Crystal; Method; Remark; Interfacial work of separation [J/m2]
R-3m TlSbTe2 (0001)/Cmce KO (111) stack; ML-r²SCAN+rVV10; this method failed a lab check; 0.43
Pm-3m TaIr3 (100)/P6_3/mmc MoSe2 (0001) stack; ML-r²SCAN+rVV10; this method failed a lab check; 1.62
P-4m2 Ga2AsP (001) [zincblende (100)]/I4/mcm Mo5Si3 (101) stack; ML-r²SCAN+rVV10; this method failed a lab check; 2.71
Cmcm SrSn(010) on P21/c SrBiO3(10-1); ML-r²SCAN+rVV10; this method failed a lab check; 2.04
P2_1/c MoO2 (010)/Aem2 Bi2TeO5 (100) stack; ML-r²SCAN+rVV10; this method failed a lab check; 0.56
Fm-3m VH2 (110)/Fm-3m PbSe (110) stack; ML-r²SCAN+rVV10; this method failed a lab check; 1.19
P6_3/mmc Ti (10-11)/F-43m ZnTe (110) stack; ML-r²SCAN+rVV10; this method failed a lab check; 2.04
I4/mmm Bi2O2Se(103) on P21/m PbTi3O7(001); ML-r²SCAN+rVV10; this method failed a lab check; 1.08